Approximate values from a learned model.

According to ML-r2SCAN+rVV10 with HSE06 band edges, ScNiSb(110) on a FeF₂(101) substrate has a VBO (ScNiSb − FeF₂) of 1.82 eV. At the ML-r2SCAN+rVV10 with HSE06 band edges level, YCrO₃(001) on a SrTiO₃(110) substrate shows a VBO (YCrO₃ − SrTiO₃) of 0.88 eV. At the ML-r2SCAN+rVV10 with HSE06 band edges level, KCl(100) on a HfS₂(0001) substrate shows a VBO (KCl − HfS₂) of -0.41 eV. At the ML-r2SCAN+rVV10 with HSE06 band edges level, Sr₂Nb₂O₇(010) on a KF(100) substrate shows a VBO (Sr₂Nb₂O₇ − KF) of 1.56 eV. At the ML-r2SCAN+rVV10 with HSE06 band edges level, SiC₂N₄(110) on a NaBr(100) substrate shows a VBO (SiC₂N₄ − NaBr) of -0.42 eV. At the ML-r2SCAN+rVV10 with HSE06 band edges level, P63mc BeO(11-20) on P-3m1 CaMg2Bi2(0001) shows a VBO (BeO − CaMg₂Bi₂) of -6.08 eV. According to ML-r2SCAN+rVV10 with HSE06 band edges, R-3m Th3N4(0001) on Pn-3m SiC2N4(110) has a VBO (Th₃N₄ − SiC₂N₄) of 1.82 eV. According to ML-r2SCAN+rVV10 with HSE06 band edges, TiCoSb(110) on a Sb₂S₃(100) substrate has a VBO (TiCoSb − Sb₂S₃) of 0.41 eV. At the ML-r2SCAN+rVV10 with HSE06 band edges level, BaO₂(001) on a CdZnTe₂(100) [zincblende (110)] substrate shows a VBO (BaO₂ − CdZnTe₂) of -0.67 eV. At the ML-r2SCAN+rVV10 with HSE06 band edges level, Mg₂GeO₄(111) on a GaP(110) substrate shows a VBO (Mg₂GeO₄ − GaP) of -2.94 eV. At the ML-r2SCAN+rVV10 with HSE06 band edges level, Bi₂O₃(010) on a CaSb₂O₆(101̄1) substrate shows a VBO (Bi₂O₃ − CaSb₂O₆) of 2.14 eV. According to ML-r2SCAN+rVV10 with HSE06 band edges, BP(100) on a RbHoO₂(101̄4) substrate, lattice match 2 (remark: 4f levels left out) has a VBO (BP − RbHoO₂) of 2.85 eV. At the ML-r2SCAN+rVV10 with HSE06 band edges level, InP(110) on a CuGaSe₂(110) substrate shows a VBO (InP − CuGaSe₂) of -0.22 eV. At the ML-r2SCAN+rVV10 with HSE06 band edges level, P42/mnm MnF2(100) on 4H SiC(10-10) shows a VBO (MnF₂ − SiC) of -1.04 eV. According to ML-r2SCAN+rVV10 with HSE06 band edges, F-43m InP(110) on P-3m1 MgAl2C2(0001) has a VBO (InP − MgAl₂C₂) of -0.44 eV. According to ML-r2SCAN+rVV10 with HSE06 band edges, P4/nmm BiOCl(001) on I41/amd TaBO4(110) has a VBO (BiOCl − TaBO₄) of 1.10 eV. At the ML-r2SCAN+rVV10 with HSE06 band edges level, tetragonal GeO₂(110) on a Te₂O₅(101̄) substrate shows a VBO (GeO₂ − Te₂O₅) of -0.04 eV. At the ML-r2SCAN+rVV10 with HSE06 band edges level, 6H SiC(101̄0) on a TlBr(110) substrate shows a VBO (SiC − TlBr) of 0.01 eV. At the ML-r2SCAN+rVV10 with HSE06 band edges level, MgF₂(100) on a CdP₂(100) substrate shows a VBO (MgF₂ − CdP₂) of -6.15 eV. According to ML-r2SCAN+rVV10 with HSE06 band edges, Pnma SrHfO3(001) on F-43m InAs(110) has a VBO (SrHfO₃ − InAs) of -3.14 eV. At the ML-r2SCAN+rVV10 with HSE06 band edges level, ZnSiAs₂(110) on a CdZnTe₂(100) [zincblende (110)] substrate shows a VBO (ZnSiAs₂ − CdZnTe₂) of 0.24 eV. At the ML-r2SCAN+rVV10 with HSE06 band edges level, MoO₃(100) on a SrBi₂Ta₂O₉(100) substrate shows a VBO (MoO₃ − SrBi₂Ta₂O₉) of -1.29 eV. According to ML-r2SCAN+rVV10 with HSE06 band edges, CeO₂(110) on a Si(110) substrate, lattice match 3 has a VBO (CeO₂ − Si) of -2.28 eV. At the ML-r2SCAN+rVV10 with HSE06 band edges level, MoO₃(100) on a cubic CdS(110) substrate shows a VBO (MoO₃ − CdS) of -2.42 eV.